Predictions of a model fitted to DFT for possibly hypothetical materials.

When the AgNi$_{2}$IrO$_{4}$ (110) surface [#121] is calculated with ML-r2SCAN, the surface energy is 1.03 J/m2.
When Ti2C [P-31m] is calculated with ML-r2SCAN, the plasma frequency is 3.10 eV.
We ran ML-r2SCAN+rVV10 on amorphous Ga59Se28Sn13 oxide (remark: a learned potential made the glass) and found that its formation energy is -1.75 eV/atom.
When the La$_{2}$Y$_{4}$Ta$_{3}$Re$_{9}$ (112) surface [#123] is calculated with ML-r2SCAN, the work function is 3.23 eV.
When OsIn [#51] is calculated with ML-r2SCAN, the shear modulus is 64 GPa.
When Li3CePu2S6 [C2/m] is calculated with ML-r2SCAN, the electron effective mass is 16.0 m_e.
We ran ML-HSE06+D3 on Ag$_{2}$InTiTe$_{4}$ [#121] and found that its static dielectric constant is 10.9.
We ran an ML model of the study of adsorption in HSE06+D4 (starting from r2SCAN's structures) on the Bi$_{2}$PtCu$_{2}$ (001) surface [#71] and found that its adsorption energy of O by HSE06+D4 is 1.55 eV.
When NiB/AlGaN$_{2}$(10$\bar{1}$0) is calculated with ML-r2SCAN with HSE06 band edges (remark: this method failed a lab check), the electron barrier is 1.73 eV.
When the InGaAs (87.5% In)/InAsP (75% P) heterojunction on a (110) GaAs substrate is calculated with ML-HSE06+SOC (remark: this method failed a lab check), the hole barrier from the first layer into the second is 0.40 eV.
We ran ML-HSE06 on Pb5(PO4)3Cl [P63/m] and found that its estimated band gap is 4.68 eV.
When YMg$_{2}$Bi$_{2}$ [#164] is calculated with ML-r2SCAN, the resistivity at 300 K is 38.5 μΩ cm.
When Hf migration by the vacancy mechanism in CaHf2 [P63/mmc] (path: the easiest) is calculated with ML-r2SCAN on a learned potential's paths, the migration barrier is 1.06 eV.
We ran an ML model of a dielectric-dependent hybrid+SOC on K0.5Na0.5TaO3/PbSnO3 on SrTiO3(001) (remark: this method failed a lab check) and found that its electron barrier from the first layer into the second is -0.06 eV.
When Pb$_{3}$Ag deposited on a-SiO$_{2}$ is calculated with ML-r2SCAN (remark: a learned potential made the glass; this method failed a lab check), the effective work function is 3.88 eV.
When the Hg$_{0.375}$Cd$_{0.5}$Mg$_{0.125}$S$_{0.1875}$Se$_{0.25}$Te$_{0.5625}$/InGaSb (6.25% In) heterojunction on a (110) ZnTe substrate is calculated with ML-HSE06+SOC (remark: this method failed a lab check), the electron barrier from the first layer into the second is 0.54 eV.
When the Ti$_{i}$ defect in CaTi$_{2}$O$_{2}$(PO$_{4}$)$_{2}$ [#14] (in the growth that favours it most) is calculated with ML-r2SCAN with HSE06 band edges (remark: further charges may be stable), the formation energy with Fermi level in mid gap is -1.68 eV.
We ran ML-r2SCAN on a-Ge$_{0.6}$Se$_{0.23}$S$_{0.17}$ (remark: a learned potential made the glass) and found that its static dielectric constant is 20.5.
When the RbIn$_{2}$Au$_{3}$ (221) surface [#65] is calculated with ML-r2SCAN, the work function is 3.38 eV.
We ran ML-r2SCAN on Ir$_{5}$Pb$_{2}$S$_{3}$ [#129] (remark: without LO-TO splitting) and found that its highest zone-center phonon is 425 cm-1.
We ran ML-r2SCAN on SrY$_{2}$Pt$_{2}$AgIn$_{3}$ [#38] and found that its formation energy is -0.84 eV/atom.
We ran ML-r2SCAN on the (001) surface of ScNb3 [Immm] and found that its adsorption energy of CO by r2SCAN is -3.59 eV.
When the TaOsB (301) surface [#51] is calculated with ML-r2SCAN+rVV10, the work function is 4.75 eV.
When K$_{2}$O [#227] is calculated with ML-r2SCAN+rVV10, the estimated band gap is 2.11 eV.
We ran ML-r2SCAN+rVV10 with HSE06 band edges on the F$_{S}$ defect in BaZrS$_{3}$ [#62] (in the growth that favours it most) (remark: further charges may be stable) and found that its formation energy with Fermi level in mid gap is -0.38 eV.
When ZrSi$_{2}$/In$_{2}$AsP(110) is calculated with ML-r2SCAN, the interface energy is 0.29 J/m².
When ScRuAl$_{3}$ [#221] is calculated with ML-r2SCAN, the bulk modulus is 132 GPa.
We ran ML-r2SCAN with hybrid band edges on a-Lu$_{2}$Zn$_{2}$O$_{5}$/ML MoTe$_{2}$ (remark: a learned potential made the glass; this method failed a lab check) and found that its electron barrier is 1.44 eV.
When a-Te$_{0.72}$As$_{0.28}$ is calculated with ML-r2SCAN+rVV10 (remark: a learned potential made the glass), the formation energy is 0.13 eV/atom.
We ran ML-r2SCAN+rVV10 on a-Si$_{0.48}$Ge$_{0.31}$B$_{0.15}$Ti$_{0.06}$O$_{1.93}$ (remark: a learned potential made the glass) and found that its formation energy is -2.52 eV/atom.
When the BiInO$_{3}$/Ba$_{0.5}$Sr$_{0.5}$HfO$_{3}$ heterojunction on a (001) SrTiO$_{3}$ substrate is calculated with an ML model of a dielectric-dependent hybrid+SOC (remark: this method failed a lab check), the electron barrier from the first layer into the second is 1.18 eV.
When Li$_{3}$Cd$_{2}$AgTe$_{4}$ [#156] is calculated with ML-r2SCAN, the static dielectric constant is 10.5.